# Predictions of a model fitted to DFT

We ran ML-DFT-PBEsol on CaRu4Ge2 in Pnnm and found that its Young's modulus is 184 GPa.

We ran ML-DFT-r2SCAN on Cs2Rb4Ti3O9 in P21/m and found that its distance to the next conduction band is 0.4 eV.

We ran ML-r²SCAN with HSE06 band edges on the point defect C_O in orthorhombic Ca2 O4 Ti1 in Pnma (remark: further charges may be stable) and found that its transition level below conduction band (0/-1) is 2.1 eV.

We ran ML-DFT-r2SCAN on Pd5InP in P4/mmm and found that its interband ε2 (1.25 eV) is 47.

We ran ML-DFT-r2SCAN on tetragonal As3 Ba1 Hf3 in P4/nmm and found that its density is 8.7 g/cm³.

We ran ML-DFT-r2SCAN on monoclinic Ba1 O6 V2 in P2_1/c and found that its hole mass (along c) is 3 m_e.

When trigonal Cd1 Na2 S1 Se1 in P3m1 is calculated with ML-r²SCAN+rVV10, the hole mass (in the ab plane) is 1.0 m_e.

We ran ML-DFT-r2SCAN on triclinic Cu1 O8 W2 Y1 in P-1 and found that its ionic permittivity is 11.